Formula; Symmetry; Functional; Plasma frequency [eV]
Ti5Sc13Zr3N10; P-4m2; ML-r2SCAN; 2.3